Predictions of a model fitted to DFT (not simulated directly):

diamond(110)–ReB2 interface
functional: ML-r²SCAN with HSE06 band edges
remark: this method failed a lab check
electron injection barrier: 4.26 eV

ZnO(000-1)–PdCu3 interface
functional: ML-r²SCAN with HSE06 band edges
remark: this method failed a lab check
electron injection barrier: 0.53 eV

Pd2B on O-terminated diamond(001)
functional: ML-r²SCAN with HSE06 band edges
remark: this method failed a lab check
electron injection barrier: 2.85 eV

6H-SiC(000-1)–Be2Fe interface
functional: ML-r²SCAN with HSE06 band edges
remark: this method failed a lab check
electron injection barrier: 1.13 eV

Ge(111)–Mo3S4 interface
functional: ML-r²SCAN with HSE06 band edges
remark: this method failed a lab check
electron injection barrier: 0.49 eV

β-Ga2O3(010)–Y2Au interface
functional: ML-r²SCAN with HSE06 band edges
remark: this method failed a lab check
electron injection barrier: 0.07 eV

3C-SiC(001)–AuCu interface
functional: ML-r²SCAN with HSE06 band edges
remark: this method failed a lab check
electron injection barrier: 0.47 eV

InGaP2(001)–VH2 interface
functional: ML-r²SCAN with HSE06 band edges
remark: this method failed a lab check
electron injection barrier: 0.68 eV

In2AsP(110)–ScNiGa2 interface
functional: ML-r²SCAN with HSE06 band edges
remark: this method failed a lab check
electron injection barrier: -0.22 eV

CdSe(000-1)–Nb3Ga interface
functional: ML-r²SCAN with HSE06 band edges
remark: this method failed a lab check
electron injection barrier: 0.23 eV

ScCu on Ge(001)
functional: ML-r²SCAN with HSE06 band edges
remark: this method failed a lab check
electron injection barrier: 0.23 eV

AlGaN2(10-10)–HfAl3 interface
functional: ML-r²SCAN with HSE06 band edges
remark: this method failed a lab check
electron injection barrier: 1.40 eV